Nb3WMo2 [No. 123]; ML-r²SCAN; 12 component of the elastic stiffness tensor in Voigt notation: 149 GPa
ordered IrGa0.5In0.5 [No. 139]; ML-r²SCAN; 12 component of the elastic stiffness tensor in Voigt notation: 163 GPa
Li4Mn3Ga8Ni3 [No. 12]; ML-r²SCAN; 12 component of the elastic stiffness tensor in Voigt notation: 47 GPa
Ca3ErMg7Zn12Ni6 [No. 99]; ML-r²SCAN; 12 component of the elastic stiffness tensor in Voigt notation: 45 GPa